Surrogate-model predictions

Calculations on a tetragonal ZrO2 (100)/hexagonal NaO (10-10) stack with ML-predicted r2SCAN+rVV10 yield a work of separation of 1.68 J/m².

Calculations on an orthorhombic NiGe (001)/tetragonal MnO2 (101) stack with ML-predicted r2SCAN+rVV10 (remark: this method failed a lab check: work of separation) yield a work of separation of 1.84 J/m².

Calculations on a tetragonal Sr4P2O (001)/rhombohedral MgCO3 (10-14) stack with ML-predicted r2SCAN+rVV10 yield a work of separation of 0.64 J/m².

Calculations on Fm-3m Pd(111) on Pnma AlO2H(100) with ML-predicted r2SCAN+rVV10 (remark: this method failed a lab check: work of separation) yield a work of separation of 0.58 J/m².

Calculations on Na(110) on VSi2(11−21) (C40 structure) with ML-predicted r2SCAN+rVV10 (remark: this method has passed no lab check, and failed one on pairs that react) yield a work of separation of 1.07 J/m².

Calculations on Au (001) bonded to wurtzite-type ZnO (11−20) with ML-predicted r2SCAN+rVV10 (remark: this method failed a lab check: a work of adhesion's change between two substrates) yield a work of separation of 1.14 J/m².

With ML-predicted r2SCAN+rVV10, we obtain for a Td-TaIrTe4 (001)/cubic Cs2PbCl6 (111) stack (remark: this method failed a lab check: work of separation) a work of separation of 0.26 J/m².

Calculations on Fm-3m Al(111) on Fd-3m Bi2Ir2O7(111) with ML-predicted r2SCAN+rVV10 yield a work of separation of 3.44 J/m².